# ML estimates for materials that may not exist

ML-r2SCAN+rVV10 run on La3YO6 (space group R-3, rhombohedral) finished: shear modulus μ = 45.7 GPa